Estimates for ideal, clean interfaces

With ML-r2SCAN+rVV10, we obtain for Fm-3m PbS(100) on Fm-3m K2Te(110) a work of separation of 0.42 J m⁻².
With ML-r2SCAN+rVV10, we obtain for P42/mnm RuO2(100) on I41/amd Mo2N(001) a work of separation of 3.47 J m⁻².
Calculations on the cubic ScAl3 (100)/tetragonal Hf2Si (211) interface with ML-r2SCAN+rVV10 yield a work of separation of 3 J m⁻².
Calculations on TiN(001) on RuB2(110) (ruthenium diboride structure) with ML-r2SCAN+rVV10 (remark: this method has passed no lab check, and failed one on pairs that react) yield a work of separation of 2.04 J m⁻².
With ML-r2SCAN+rVV10, we obtain for the monoclinic TaSe3 (001)/tetragonal LaOF (100) interface (remark: this method failed a lab check: work of separation) a work of separation of 0.52 J m⁻².
Calculations on the cubic Ca3BiN (110)/fluorite ThO2 (110) interface with ML-r2SCAN+rVV10 yield a work of separation of 1.57 J m⁻².
Calculations on Immm LiC(101) on P21/c TaON(111) with ML-r2SCAN+rVV10 yield a work of separation of 0.64 J m⁻².
Calculations on the hexagonal Hf2S (0001)/hexagonal Tm (0001) interface with ML-r2SCAN+rVV10 yield a work of separation of 3.39 J m⁻².
Calculations on CuAu (101)/Na2O (110) (antifluorite structure) with ML-r2SCAN+rVV10 (remark: this method failed a lab check: a work of adhesion's change between two substrates) yield a work of separation of 1.01 J m⁻².
Calculations on the α-V2C (010)/α-AlAsO4 (0001) interface with ML-r2SCAN+rVV10 (remark: this method failed a lab check: work of separation) yield a work of separation of 3.29 J m⁻².
Calculations on the rhombohedral PdCoO2 (01-12)/cubic SrHg (110) interface with ML-r2SCAN+rVV10 yield a work of separation of 2.12 J m⁻².
With ML-r2SCAN+rVV10, we obtain for the cubic LaS (100)/orthorhombic Zn2SnO4 (010) [spinel (110)] interface (remark: this method failed a lab check: work of separation) a work of separation of 3.39 J m⁻².
With ML-r2SCAN+rVV10, we obtain for Mg(0001) on VC(001) (rock salt structure) (remark: this method has passed no lab check, and failed one on pairs that react) a work of separation of 1.88 J m⁻².
Calculations on La(111) on NiSi2(111) (fluorite structure) with ML-r2SCAN+rVV10 (remark: this method has passed no lab check, and failed one on pairs that react) yield a work of separation of 2.79 J m⁻².
Calculations on the C15 YRh2 (111)/monoclinic NbSb2 (10-1) interface with ML-r2SCAN+rVV10 yield a work of separation of 2.57 J m⁻².
With ML-r2SCAN+rVV10, we obtain for P41212 SiO2(101) on Pnma LaBO3(100) a work of separation of 2.77 J m⁻².
Calculations on the L12 ScRh3 (110)/tetragonal SnF4 (001) interface with ML-r2SCAN+rVV10 (remark: this method failed a lab check: work of separation) yield a work of separation of 2.13 J m⁻².
With ML-r2SCAN+rVV10, we obtain for the hexagonal Sc5Ge3 (10-10)/rhombohedral CaCN2 (11-20) interface (remark: this method failed a lab check: work of separation) a work of separation of 1.18 J m⁻².
With ML-r2SCAN+rVV10, we obtain for the PbFCl-type BaHCl (001)/tetragonal CsAgO (110) interface a work of separation of 0.2 J m⁻².
With ML-r2SCAN+rVV10, we obtain for the TaN (10-10) [P-6m2]/pyrite-type PtAs2 (110) interface (remark: this method failed a lab check: work of separation) a work of separation of 0.97 J m⁻².
Calculations on P63/mmc InSe(0001) on P-3m1 BaMg2Bi2(0001) with ML-r2SCAN+rVV10 yield a work of separation of 0.31 J m⁻².
Calculations on Ca (001)/BN (110) (zinc blende structure) with ML-r2SCAN+rVV10 (remark: this method failed its lab check) yield a work of separation of 1.42 J m⁻².
Calculations on R3m NiS(02-21) on Pbcn Mo2C(010) with ML-r2SCAN+rVV10 yield a work of separation of 3.08 J m⁻².
Calculations on the orthorhombic TlAgTe (101)/tetragonal SnO2 (101) interface with ML-r2SCAN+rVV10 yield a work of separation of 0.9 J m⁻².
With ML-r2SCAN+rVV10, we obtain for the cubic GaAs (111)B/orthorhombic SrSnO3 (010) interface a work of separation of 1.47 J m⁻².
With ML-r2SCAN+rVV10, we obtain for the cubic MgAu (111)/monoclinic LaNbO4 (010) interface (remark: this method failed a lab check: work of separation) a work of separation of 0.86 J m⁻².
Calculations on the fcc Cu (111)/cubic AlAs (110) interface with ML-r2SCAN+rVV10 (remark: this method failed a lab check: work of separation) yield a work of separation of 1.71 J m⁻².
Calculations on the hexagonal MoN (11-20)/cubic PrN (100) interface with ML-r2SCAN+rVV10 (remark: this method failed a lab check: work of separation) yield a work of separation of 2.33 J m⁻².
Calculations on Al (001)/LaOCl (001) (matlockite structure) with ML-r2SCAN+rVV10 (remark: this method failed a lab check: a work of adhesion's change between two substrates) yield a work of separation of 0.29 J m⁻².
With ML-r2SCAN+rVV10, we obtain for P6/mmm NdGa2(10-12) on P63/mmc C(0001) a work of separation of 0.62 J m⁻².
With ML-r2SCAN+rVV10, we obtain for the antiperovskite Ti3AlN (110)/rhombohedral KSmS2 (10-14) interface (remark: this method failed a lab check: work of separation) a work of separation of 1.79 J m⁻².
With ML-r2SCAN+rVV10, we obtain for the cubic DyH2 (110)/cubic RbCl (110) interface (remark: this method failed a lab check: work of separation) a work of separation of 0.39 J m⁻².